A fitted model's guesses for possibly hypothetical materials

Task: estimate the ML-HSE06+D3 result for As2Se2O (R-3m).
Answer: high-frequency dielectric constant 17.7

Task: estimate the ML-HSE06 hybrid DFT result for SrCrO4 (Cmcm).
Answer: high-frequency dielectric constant 3.05

Task: estimate the ML-HSE06 hybrid DFT result for the thallium gold sulfide TlAu3S2 (P2).
Answer: high-frequency dielectric constant 8.5

Task: estimate the ML-r2SCAN and r2SCAN+rVV10 result for K3Al2As3 (P21/m).
Answer: high-frequency dielectric constant 6.16

Task: estimate the ML-HSE06 hybrid DFT result for Gd(SH)S (P2_1/c).
Answer: high-frequency dielectric constant 5.36

Q: What does ML-r2SCAN and HSE06 give for K4Te2PtCl2F12 (C2)?
A: The high-frequency dielectric constant is 2.35.

Task: estimate the ML-r2SCAN+U and HSE06 result for the titanium calcium oxide TiCa3O8 (P1).
Answer: high-frequency dielectric constant 3.28

Q: What does ML-HSE06, on the structure from r2SCAN give for GaMo3O6 (P6322)?
A: The ε∞ (HSE06) is 6.03.

Task: estimate the ML-HSE06 hybrid DFT result for Te(HfH3)2C2O4 (C2/c).
Answer: high-frequency dielectric constant 3.79

Q: What does ML-r2SCAN meta-GGA give for SbScO4 (Cmmm)?
A: The high-frequency dielectric constant is 4.16.

Task: estimate the ML-HSE06 hybrid DFT result for Cs3Cd4Ag2I4Cl9 (P6_3/m).
Answer: high-frequency dielectric constant 3.36

Q: What does ML-r2SCANh give for zinc indate (ZnIn2O4) (Fd-3m)?
A: The high-frequency dielectric constant is 3.90.

Task: estimate the ML-r2SCAN+U and HSE06 result for the tin vanadium oxide SnVO4 (Cmmm).
Answer: high-frequency dielectric constant 5.24

Task: estimate the ML-r2SCAN meta-GGA result for the barium scandium zinc oxide Ba5Sc8Zn4O21 (I4/m).
Answer: high-frequency dielectric constant 4.40

Q: What does ML-r2SCAN+U and HSE06 give for Ra2Cu2VF12 (P-1)?
A: The high-frequency dielectric constant is 2.55.

Task: estimate the ML-r2SCAN meta-GGA result for Na5Be4Ge6Cl25 (Cm).
Answer: ε_elec from r2SCAN 3.06

Task: estimate the ML-PBEsol+U result for Ba2ZnO2F2 (I4/mmm).
Answer: high-frequency dielectric constant 3.75

Q: What does ML-r2SCAN meta-GGA give for the magnesium zinc cadmium selenide MgZn2Cd3Se6 (I-42d)?
A: The ε_elec from r2SCAN is 5.98.

Task: estimate the ML-HSE06 hybrid DFT result for Sr2NiIrO6 (C2/m).
Answer: high-frequency dielectric constant 6.00

Q: What does ML-r2SCAN and r2SCAN+rVV10 give for Ba2SnS4 (P21/m)?
A: The high-frequency dielectric constant is 4.76.

Task: estimate the ML-HSE06 hybrid DFT result for AcLa2Dy3In6O18 (P42/nmc).
Answer: high-frequency dielectric constant 4.07

Task: estimate the ML-HSE06 hybrid DFT result for the barium copper hafnium sulfide Ba2Cu2HfS5 (Cc).
Answer: high-frequency dielectric constant 6.12

Q: What does ML-r2SCAN meta-GGA give for Ca3LaMnCuAs4 (P3m1)?
A: The high-frequency dielectric constant is 11.0.

Q: What does ML-r2SCAN+U and HSE06 give for Na2Co(CO3)2 (C2/m)?
A: The high-frequency dielectric constant is 2.61.